Estimated by a model fitted to DFT

Q: What does surrogate HSE06 give for Be_Hf-Sn_Hf in baddeleyite-type hafnium(IV) oxide?
A: The E_bind (Be_Hf⁰ + Sn_Hf⁰ → (Be_Hf-Sn_Hf)⁰, energy released on pairing) is 0.37 eV.

Q: What does surrogate HSE06 give for Be_Si-Cl_i in 4H-carborundum in P63mc?
A: The E_bind (Be_Si⁻¹ + Cl_i⁺¹ → (Be_Si-Cl_i)⁰, energy released on pairing) is 2.26 eV.